Estimates for ideal, clean interfaces

Formula & Theory & Remark & W_sep [J m-2] \\
\hline
cubic ScAl₃(110) on trigonal MgI₂(0001) & ML-estimated r2SCAN+rVV10 & this method failed a lab check: work of separation & 0.3 \\
Cmcm TiSi2(001) on P63/mmc Ti(10-11) & ML-estimated r2SCAN+rVV10 & - & 4.4 \\
tetragonal FePt(101) on rhombohedral KLaS₂(10-14) & ML-estimated r2SCAN+rVV10 & this method failed a lab check: work of separation & 1.1 \\
rhombohedral Bi₃Se₄(0001) on orthorhombic NdRhO₃(011) & ML-estimated r2SCAN+rVV10 & this method failed a lab check: work of separation & 1.2 \\